amorphous Hf77Ge23 oxide | ML-r²SCAN+rVV10 (remark: a learned potential made the glass) | Young's modulus 129 GPa
amorphous Hf–Sb–Se (9 at.% Hf, 4 at.% Sb and 87 at.% Se) | ML-r²SCAN+rVV10 (remark: a learned potential made the glass) | Young's modulus 16 GPa
amorphous LaPbOx (La:Pb = 63:37) | ML-r²SCAN+rVV10 (remark: a learned potential made the glass) | Young's modulus 50 GPa
amorphous As–P–Te–Se (28 at.% As, 21 at.% P, 13 at.% Te and 38 at.% Se) | ML-r²SCAN+rVV10 (remark: a learned potential made the glass) | Young's modulus 18 GPa
amorphous Ga–Ge–As–Sb (41 at.% Ga, 9 at.% Ge, 43 at.% As and 7 at.% Sb) | ML-r²SCAN+rVV10 (remark: a learned potential made the glass) | Young's modulus 57 GPa
amorphous Fe65Zr29B6 | ML-r²SCAN (remark: a learned potential made the glass; the modulus is about 15% above a fully relaxed glass's) | Young's modulus 109 GPa
amorphous Ge28P5Te67 | ML-r²SCAN+rVV10 (remark: a learned potential made the glass) | Young's modulus 21 GPa
amorphous Zr–Se–S (35 at.% Zr, 38 at.% Se and 27 at.% S) | ML-r²SCAN+rVV10 (remark: a learned potential made the glass) | Young's modulus 53 GPa
amorphous TiHfNbTaOx (Ti:Hf:Nb:Ta = 35:24:24:17) | ML-r²SCAN+rVV10 (remark: a learned potential made the glass) | Young's modulus 106 GPa
amorphous Si4N (ρ = 2.246 g/cm³) | ML-r²SCAN+rVV10 (remark: a learned potential made the glass) | Young's modulus 120 GPa
amorphous GaTaAlOx (Ga:Ta:Al = 77:16:7) | ML-r²SCAN+rVV10 (remark: a learned potential made the glass) | Young's modulus 109 GPa
amorphous Ta61Si24B9Zr6 | ML-r²SCAN (remark: a learned potential made the glass; the modulus is about 15% above a fully relaxed glass's) | Young's modulus 194 GPa
amorphous Ti–O (81 at.% Ti and 19 at.% O, ρ = 2.453 g/cm³) | ML-r²SCAN+rVV10 (remark: a learned potential made the glass) | Young's modulus 138 GPa
amorphous SiBCN (atomic ratio Si:B:C:N = 20:18:25:37, ρ = 2.934 g/cm³) | ML-r²SCAN+rVV10 (remark: a learned potential made the glass) | Young's modulus 313 GPa
amorphous Mg-Si-B-O-N (cation ratio Mg:Si:B = 84:9:7, N/(N+O) = 0.18) | ML-r²SCAN+rVV10 (remark: a learned potential made the glass) | Young's modulus 122 GPa
Ta–Zr–Ti–Si glass (35 at.% Ta, 24 at.% Zr, 14 at.% Ti and 27 at.% Si) | ML-r²SCAN (remark: a learned potential made the glass; the modulus is about 15% above a fully relaxed glass's) | Young's modulus 147 GPa
amorphous Sn54In26S20 | ML-r²SCAN+rVV10 (remark: a learned potential made the glass) | Young's modulus 43 GPa
amorphous Si-Y-O-N (cation ratio Si:Y = 66:34, N/(N+O) = 0.5) | ML-r²SCAN+rVV10 (remark: a learned potential made the glass) | Young's modulus 136 GPa
amorphous GaGeWOx (Ga:Ge:W = 75:15:10) | ML-r²SCAN+rVV10 (remark: a learned potential made the glass) | Young's modulus 86 GPa
FeB glass (atomic ratio Fe:B = 90:10) | ML-r²SCAN (remark: a learned potential made the glass; the modulus is about 15% above a fully relaxed glass's) | Young's modulus 154 GPa
amorphous Te78Ti14Hf8 oxide | ML-r²SCAN+rVV10 (remark: a learned potential made the glass) | Young's modulus 53 GPa
Fe–W–B glass (75 at.% Fe, 4 at.% W and 21 at.% B) | ML-r²SCAN (remark: a learned potential made the glass; the modulus is about 15% above a fully relaxed glass's) | Young's modulus 181 GPa
amorphous Al36Ge28Ta19Si17 oxide | ML-r²SCAN+rVV10 (remark: a learned potential made the glass) | Young's modulus 81 GPa
amorphous Ca61N27H6O6 at 2.213 g/cm³ | ML-r²SCAN+rVV10 (remark: a learned potential made the glass) | Young's modulus 48 GPa
amorphous Ge–Se–S (4 at.% Ge, 84 at.% Se and 12 at.% S) | ML-r²SCAN+rVV10 (remark: a learned potential made the glass) | Young's modulus 11 GPa
amorphous TiAlOx (Ti:Al = 66:34) | ML-r²SCAN+rVV10 (remark: a learned potential made the glass) | Young's modulus 137 GPa
amorphous ZnLuSnOx (Zn:Lu:Sn = 79:15:6) | ML-r²SCAN+rVV10 (remark: a learned potential made the glass) | Young's modulus 97 GPa
amorphous HfAlWOx (Hf:Al:W = 44:32:24) | ML-r²SCAN+rVV10 (remark: a learned potential made the glass) | Young's modulus 101 GPa
amorphous PbTaOx (Pb:Ta = 62:38) | ML-r²SCAN+rVV10 (remark: a learned potential made the glass) | Young's modulus 41 GPa
amorphous Si0.192C0.808:H (27 at.% H, ρ = 2.415 g/cm³) | ML-r²SCAN+rVV10 (remark: a learned potential made the glass) | Young's modulus 210 GPa
amorphous TaSiGeOx (Ta:Si:Ge = 77:12:11) | ML-r²SCAN+rVV10 (remark: a learned potential made the glass) | Young's modulus 85 GPa
amorphous Si74B26 oxynitride with 10% N | ML-r²SCAN+rVV10 (remark: a learned potential made the glass) | Young's modulus 63 GPa